Neural-network predictions:

- I4/mmm Ba2ZrO4(001) on I-4 Cu2ZnGeTe4(001): ML-r2SCAN+rVV10 with HSE06 band edges barrier height for holes going from Ba₂ZrO₄ to Cu₂ZnGeTe₄ -2.23 eV